Estimates for ideal, clean interfaces

ML-r2SCAN+rVV10 predicts that P63/mmc Co(10-11) on P63/mmc V2GaC(0001) has a work of interfacial separation of 5.28 J/m².
ML-r2SCAN+rVV10 predicts that the WN(10-10) (P-6m2)/Na2PtO2(011) (Immm) interface (remark: this method failed a lab check: work of separation) has a work of interfacial separation of 0.82 J/m².
ML-r2SCAN+rVV10 predicts that P21/m MoTe2(001) on F-43m ScNiSb(110) (remark: this method failed a lab check: work of separation) has a work of interfacial separation of 0.83 J/m².
ML-r2SCAN+rVV10 gives Pm-3m ErMg(110) on Pm-3m Ni3Si(100) a work of interfacial separation of 3.94 J/m².
ML-r2SCAN+rVV10 predicts that the MgF2(101) (P42/mnm)/Te2O5(100) (P21) interface has a work of interfacial separation of 1.08 J/m².
ML-r2SCAN+rVV10 gives the Ni3P(101) (I-4)/MgCu2(111) (Fd-3m) interface a work of interfacial separation of 3.03 J/m².
ML-r2SCAN+rVV10 predicts that Cmcm Sr2Ta2O7(010) on I4/mmm K2HgO2(001) has a work of interfacial separation of 0.65 J/m².
ML-r2SCAN+rVV10 predicts that the Ag(100) (Fm-3m)/PbTiO3(110) (Pm-3m) interface (remark: this method failed a lab check: work of separation) has a work of interfacial separation of 0.87 J/m².
ML-r2SCAN+rVV10 gives the Nb5N6(0001) (P63/mcm)/BaAu2O4(110) (I41/a) interface (remark: this method failed a lab check: work of separation) a work of interfacial separation of 3.62 J/m².
ML-r2SCAN+rVV10 gives Pmmn Ag3Sn(021) on P-6m2 LiPd(10-11) a work of interfacial separation of 2.12 J/m².
ML-r2SCAN+rVV10 predicts that the TiGa3(112) (I4/mmm)/AlAs(110) (F-43m) interface (remark: this method failed a lab check: work of separation) has a work of interfacial separation of 1.24 J/m².
ML-r2SCAN+rVV10 gives the V6Si5(011) (Ibam)/Sb(0001) (R-3m) interface a work of interfacial separation of 1.5 J/m².